Neural-network predictions for materials that may not exist (not calculations)

crystal & symmetry & case & functional & remark & result \\
\hline
MoP on AlAs(001) & - & - & ML-DFT (r2SCAN) & - & interface energy 1.51 J/m² \\
Zn2MnSnO6 & P21/c, No. 14 & (11-2) surface plane & ML-r²SCAN+U & - & ionization energy 6.72 eV \\
amorphous Ti67Zr21Sc12 & - & - & ML-DFT (r2SCAN) & a learned potential made the glass; the modulus is about 15% above a fully relaxed glass's & Young's modulus 73 GPa \\
CoNi2Ag4Fe & P4mm, No. 99 & - & ML-DFT (r2SCAN) & - & shear modulus 44.3 GPa \\
Li4Fe2Co2S2O15 & C2/c, No. 15 & - & ML-hybrid DFT (HSE06) & - & estimated band gap 2.19 eV \\
NiSO4 & Cmcm, No. 63 & (112) surface plane, from the bulk band edges & ML-r²SCAN+U & - & ionization energy 8.35 eV \\
P-6m2 InSe(0001) on P21/m MoTe2(001) & - & - & ML-r²SCAN+rVV10 & this method failed a lab check & work of separation 0.24 J/m² \\
Ti3GeC & Pm-3m, No. 221 & (111) surface plane & ML-DFT (r2SCAN) & - & work function 4.53 eV \\
Na2SiTeO6 & R3, No. 146 & O vacancy (v_O) diffusion, ion charge: -2, path: the easiest & ML-r²SCAN on a learned potential's paths & - & migration barrier 1.00 eV \\
BiSe2 & C2/m, No. 12 & Bi-on-Se antisite, at the chemical potential limit most favorable to the defect & ML-r²SCAN with HSE06 band edges & further charges may be stable & formation energy with Fermi level in mid gap 1.47 eV \\
LiCdAlP2 & P-4m2 & - & ML-r²SCAN and r²SCAN+rVV10 & - & electronic permittivity 8.3 \\
amorphous Si66H34 at 1.960 g/cm³ & - & - & ML-DFT (r2SCAN) & a learned potential made the glass & static dielectric constant 11.1 \\
Bi2Ge2S5 & P-3m1, No. 164 & (0001) surface plane & an ML model of the study of adsorption in HSE06 (starting from r²SCAN's structures) & - & adsorption energy of CO by HSE06 -0.02 eV \\
amorphous As6Te84S10 & - & - & ML-r²SCAN+rVV10 & a learned potential made the glass & Young's modulus 18.7 GPa \\
TiB(101) with a CuPd(110) overlayer & - & - & ML-r²SCAN+rVV10 & this method failed a lab check & work of separation 3.85 J/m² \\
amorphous Si52Al38Y10 oxynitride with 32% N & - & - & ML-DFT (r2SCAN) & a learned potential made the glass & estimated gap with tail states 3.52 eV \\